Estimates, from a fitted model

compound | ML-estimated longitudinal sound velocity [m/s]
Eu₂MgSb₂ is 3507
SrPt₅P₃ is 4187
Ge₂CSe [P6₃/mmc, No. 194] is 3932
Cu₂AsO₂ is 3993
Se₃Ga₀.₁₈Ge₀.₈₂Cu₂ is 3696
Y₀.₉₇Tb₀.₀₃ is 4140
KLiO [P4/nmm] is 5392
K₈As₂₈CuZn₁₇ is 3870
DyI₆Rb₃ is 2122
MnNiP is 6060
Si₂O is 7287
Sr₂OSe is 4570
LaTa₂Cl₁₃ is 2618
Mn1.071Ag0.02Zn0.009Ir0.95Te0.05 is 4860
Rb₂CdBr₄ is 2397
Zr₅P₃B is 6760
Ba₀.₄₂Sn₇.₉₇Sb₄.₀₃Pt₄ is 3765
ErOBr is 3387
Yb0.15Ce0.85 is 2228
CaK4WO6 is 4592
GdAl₂Ni₅ is 5362
SnCl4 is 2450
SrZn(SiO₃)₂ is 6424
Na₂Mg₃SiN₄ is 8131